Surrogate-model predictions

Calculations on interstitially diffusing Sn in charge state +2 in Al2O3 (space group C2/m) (θ-phase) with estimated r2SCAN yield a migration barrier of 1.19 eV.
Calculations on Li at a site normally held by Ga directly beside the Ba_Ga substitutional defect in wurtzite GaN with ML-estimated HSE06 yield a E_B (neutral) of 2.06 eV.
Calculations on vanadium at an interstitial site next to hydrogen at an interstitial site in 4H-carborundum (space group P6₃mc) with ML-estimated HSE06 (remark: shallow levels aren't counted) yield a charge-state transition level (0/1−) referenced to the VBM of 3.02 eV.
Calculations on Sc_int [+3] in ZrO2 (space group P42/nmc) (tetragonal) with ML-estimated r2SCAN yield a diffusion barrier of 2.37 eV.
Calculations on Fe at a site normally held by Hf immediately neighbouring substitutional In on the Hf site in baddeleyite-type HfO2 with ML-estimated HSE06 yield a complex binding energy with E_F at the host's own trapped hole's level of 0.12 eV.
Calculations on an O atom at an interstitial site beside La at a Hf site in HfZrO4 (space group Pc) (an ordered alloy) with ML-HSE06 (remark: shallow levels aren't counted) yield an energy of the -1/-3 transition above the valence band top of 2.37 eV.
With ML-estimated HSE06, we obtain for Ga occupying one C site as a nearest neighbour of the C interstitial in C (space group Fd-3m) (remark: shallow levels aren't counted) a thermodynamic -1/-2 level above the valence band of 4.3 eV.
Calculations on Nb on the Ga sublattice adjacent to a single O vacancy in β-Ga2O3 with ML-estimated HSE06 yield a charge-neutral pair binding energy of 0.18 eV.